According to ML-RPBE, the (001) surface of CaIr2Sn2 (P4/nmm) has an adsorption energy of N by RPBE of 0.49 eV.
According to ML-DFT (r2SCAN), Rh2TaIn (I4/mmm) has a bulk modulus of 224 GPa.
According to ML-r2SCAN+rVV10, a (101) slab of BaScBS₄ (P2₁/m) has an ionization energy of 5.28 eV.
At the ML-HSE06+SOC level, the ZnₓMg₁₋ₓSe (x = 0.4375)/AlAs heterojunction (substrate: Zn₀.₅Cd₀.₅Se(001)) (remark: this method failed a lab check) shows a hole barrier from the first layer into the second of -1.06 eV.
At the ML-DFT (r2SCAN) level, a (112) slab of Sb₂MnPtIn₂ (P4₂/nnm) shows a surface energy of 0.61 J/m².
At the ML-r2SCAN with HSE06's shift level, amorphous Hf67Si29Sr4 oxynitride with 50% N (remark: a learned potential made the glass; this method failed a lab check) shows a predicted Tauc gap of 3.59 eV.
At the ML-DFT (r2SCAN) level, a solid solution of oxygen in silver at a temperature of 400 K shows a free energy of segregation to grain boundaries of -0.42 eV.
According to ML-r2SCAN+rVV10 with HSE06 band edges, a PtCoO₂ (0001) contact on Sb₂Se₃ (100) (remark: this method failed a lab check) has an electron barrier of 0.75 eV.
At the ML-DFT (r2SCAN) level, orthorhombic Mo₄O₁₁ (Pnma) shows a formation energy of -2.07 eV per atom.
According to ML-r2SCAN+rVV10, La₉BeIn₃GaS₂₀ (Pm) (remark: without LO-TO splitting) has a highest zone-center phonon of 468 cm⁻¹.
At the ML-DFT (PBEsol) level, Ta3As (P42/n) shows a phonon-limited resistivity at 300 K of 160 μΩ cm.
At the ML-DFT (r2SCAN) level, a (101̄2) slab of InAl₂F₉ (P3̄m1) shows a surface energy of 0.96 J/m².
At the ML-HSE06+D3 level, Ho₂CI₂ (R3̄m) (remark: 4f levels left out) shows a predicted band gap of 1.05 eV.
At the ML-r2SCAN+rVV10 and PBEsol level, K₂LiGd₂HSe₅ (Cmcm) shows an electronic permittivity of 5.83.
According to ML-r2SCAN+rVV10, amorphous Te₀.₉₆Si₀.₀₄ (remark: a learned potential made the glass) has a formation energy of 0.12 eV/atom.
According to ML-DFT (r2SCAN), K₂Nb₅O₉ (P4/mmm) has a shear modulus of 115 GPa.